{"formula": "SnSi8", "sg": "I41/amd", "case": "neutral Si vacancy, Si-rich", "xc": "ML-r²SCAN", "energy of formation [eV]": 2.90}